Learned estimates of DFT results for materials that may not exist:

crystal, symmetry, case, functional, remark, result
orthorhombic CaSnO3(001) covered by tetragonal PtS(110), -, -, ML-r2SCAN+rVV10 with HSE06 band edges, -, valence band step from the substrate to the film 2.58 eV
Li3As11, #1, -, ML-r²SCAN, without LO-TO splitting, highest Γ-point phonon frequency 326 cm^-1
hexagonal MgTe(10-10) covered by tetragonal BaHfN2(001), -, -, ML-r2SCAN+rVV10 with HSE06 band edges, -, valence band step from the substrate to the film 0.89 eV
monolayer PbI2 on Au(110), -, -, ML-r2SCAN+rVV10 with HSE06 band edges, this method failed a lab check, electron barrier height 0.14 eV
a-Sr21.5Ti19O59.5, -, -, ML-r2SCAN+rVV10, a learned potential made the glass, mass density 4.16 g/cc
SrNi4O5, C2/m, "(31-2) surface, from the bulk band edges", ML-HSE, -, ionisation energy 4.78 eV
hexagonal BN(0001) covered by rhombohedral Al2O3(0001), -, -, ML-r2SCAN+rVV10 with HSE06 band edges, -, valence band step from the substrate to the film -0.22 eV
bilayer GaNH3F3, -, -, ML-r2SCAN+rVV10, this method failed a lab check, work of separation W_sep 0.538 J/m^2
Ni7Ge4, #187, "Ge_Ni + Ni_Ge antisite pair, charge: 0", ML-r²SCAN, -, site-exchange energy for two neighboring atoms 1.74 eV
cubic GaAs(110) covered by rhombohedral RbLaS2(10-14), -, -, ML-r2SCAN+rVV10 with HSE06 band edges, -, valence band step from the substrate to the film -1.42 eV
"amorphous germanium-arsenic-sulfur (10 at.% Ge, 25 at.% As and 65 at.% S)", -, -, ML-r2SCAN+D3, a learned potential made the glass, ΔE_form -0.13 eV/atom
NiCrAs2S6, #4, -, ML-r2SCAN+rVV10, -, bulk elastic modulus 34.4 GPa